crystal	symmetry	functional	plasma frequency [eV]
hexagonal Ca3PdAl3Ge2	P-62m	ML-r²SCAN	3.24